Rough figures, taken from calculations and perturbed at random.

Property: dopant segregation energy (interface minus Ge bulk); system: C substituting for Ge at the interface between GaAs and the Ge(110) substrate (0.73×10¹⁴ atoms/cm²); approximate DFT (r2SCAN) value: about -0.22 eV.
The approximate hybrid DFT (HSE06) number for the (0/+1) charge transition level above the VBM of the Al-vacancy pair (Al_{Si}–Vac_{O}) in hafnon (HfSiO4) is 3.5 eV.
For the La-W pair (La_{Hf}–W_{Hf}) in monoclinic HfO2 (P21/c, monoclinic), the approximate hybrid DFT (HSE06) (−2/−1) charge transition level below the CBM is about 0.63 eV.
At the approximate HSE06 (Ansatz, unrelaxed) level, the ΔSBH for electrons for As substituting for Ge in the film of an amorphous Ti0.50(Si,Ge)0.50 contact on Si0.5Ge0.5 (site 3, 1 Ti and 3 Ge neighbors, sample 11) is about 0.04 eV.
Result for the Zn-vacancy pair (Zn_{Ga}–Vac_{Ga}) in cubic GaSb (remark: the host may rearrange around Zn_Ga–v_Ga(0)), approximate hybrid DFT (HSE06) level, Eb for neutral defects (positive = bound): 0.64 eV.
Based on approximate DFT (r2SCAN), the conduction band offset ΔEc (positive if lower in GaN) for the interface between AlN and the GaN(0001) substrate is estimated at 1.53 eV.
The valence band offset ΔEv (positive if lower in the second layer) for the SrZr0.25Sn0.75O3/Ba0.5Pb0.5ZrO3 heterojunction, pseudomorphic on Ba0.5Pb0.5ZrO3(001), according to approximate dielectric-dependent hybrid + SOC, is about -1.0 eV.
Note that the approximate hybrid DFT (HSE06) metastable (+1/+2) charge transition level below the CBM for the C-La pair (C_{O}–La_{Al}) in α-Al2O3 (remark: the host may rearrange around C_O–La_Al(+2)) is about 4.25 eV.
If approximate hybrid DFT (HSE06) is used for Zn substituting for Ge at the interface between GaAs and the Ge(001) substrate (1.55×10¹⁴ atoms/cm²), the resulting dopant segregation energy (interface minus Ge bulk) is -0.77 eV.
Turning to R3c Ag3AsSe3 (11-20) grown on P42/mnm GeO2 (110), the approximate r2SCAN+rVV10 with HSE06 band edges valence band offset ΔEv (positive if lower in the substrate) amounts to about 3.95 eV.
